Task: estimate the ML-r²SCAN result for Sr4Si2AgPt12Au2 in P2.
Answer: C12 99 GPa

Q: What does ML-r2SCAN+U give for tetragonal Np3NaCs4O12 in I4/mmm?
A: The energy span of the magnon dispersion is 13 meV.

Q: What does ML-r2SCAN+rVV10 and r2SCAN give for orthorhombic SnH7C6Br3N6 in Pnma?
A: The band strength A of the most intense IR absorption is 738 km/mol.

Task: estimate the ML-r2SCAN with HSE06 band edges result for Si(001) contacted by V2C, with segregated Ba (remark: this method failed a lab check).
Answer: p-SBH 0.8 eV